Within ML-r2SCAN+rVV10 shifted to the HSE06 gap, triclinic C₂₆H₃₆N₂O₄ (P1̄) is found to have a lowest photon energy with direct absorption coefficient α_dir ≥ 10 μm⁻¹ of 3.88 eV. Si substituting for B (Si_B) in α-lithium orthoborate (in the growth that favours it most) was studied in ML-r2SCAN with HSE06 band edges (remark: further charges may be stable), where its formation energy E_f of the defect with charge +1 for a Fermi level at the top of the valence band equals -2.31 eV. Within ML-r2SCAN, monoclinic BaCuMgF₇ (P2₁/c) is found to have a separation of the two highest valence bands in the VBM spin channel of 0.000 eV. Within ML-r2SCAN, Mo2RhPd (P4/mmm) is found to have an Im ε_inter at ħω = 1.25 eV of 55.2. Within ML-HSE06, BiGaSe3 (Ama2) is found to have a refractive index of 2.88. Sr5YSi4 (I4/mcm) was studied in ML-r2SCAN, where its cohesive energy Ec equals 3.68 eV/atom. Within ML-r2SCAN, Ti6La2As (P-62m) is found to have a L* of 80.6. Within ML-r2SCAN, orthorhombic Ag₂P₄O₁₁ (Cmme) is found to have a conduction-band density-of-states effective mass of 0.56 m_0. Within ML-r2SCAN+rVV10, SrP(101̄0) deposited on Gd₃Ga₅O₁₂(110) is found to have an interface dipole Δ of -0.07 eV. monoclinic Mg₁₀OF₁₉ (Cc) was studied in ML-r2SCAN+U, where its mean acoustic wave velocity equals 4.40 km/s. Within ML-r2SCAN+rVV10, hexagonal SnTiTe₂ (P6̄m2) is found to have a DOS at the Fermi level (SOC included) of 0.507 per eV per atom. Within ML-r2SCAN, Co3Zr3PdTe2 (Pm) is found to have an Im ε_inter at ħω = 5 eV of 10.0. rhombohedral La₂MgZn₁₆ (R3) was studied in ML-r2SCAN, where its Im ε_inter at ħω = 1.25 eV equals 43.2. Within ML-r2SCAN, cubic MgHfPdNi (F4̄3m) is found to have a maximum spin moment within an atomic sphere of 0.37 Bohr magnetons. RaAgAlF6 (P42nm) was studied in ML-r2SCAN, where its Frohlich coupling strength for holes equals 17.8. tetragonal Mg₂MnO₄ (I4₁/amd) was studied in ML-PBEsol+U, where its sum of IR intensities equals 5406 km/mol. Within ML-r2SCAN+rVV10 with HSE06 band edges, BeO(0001)A/4H SiC(112̄0) is found to have an electron barrier from SiC into BeO of 2.60 eV. monoclinic Sr₂YWO₆ (C2/m) was studied in ML-r2SCAN+U, where its predicted direct band gap deformation potential ∂Eg,dir/∂ln V equals 0.82 eV. orthorhombic K₂ZnGeO₄ (Pmn2₁) was studied in ML-r2SCAN, where its effective mass of the electron polaron equals 0.66 m_0. Within ML-r2SCAN+rVV10, Tl(0001) on MoB2(01−12) (rhombohedral MoB2 structure) is found to have an interfacial separation of 2.08 Å. Na10AgSb4Au (R-3m) was studied in ML-r2SCAN shifted to the HSE06 gap, where its lowest photon energy with direct absorption coefficient α_dir ≥ 1 μm⁻¹ equals 1.33 eV. rhombohedral Zr₂CoSn₃ (R3̄m) was studied in ML-r2SCAN, where its percentage of solar radiation absorbed by an opaque slab equals 45.8 %. Within ML-r2SCAN with HSE06 band edges, NbS on Si(001) (remark: this method failed a lab check) is found to have a p-type barrier height of 0.80 eV. Within ML-HSE06, C6H3Cl2OTl (P21/c) is found to have a normal-incidence reflectance below the band gap of 0.087.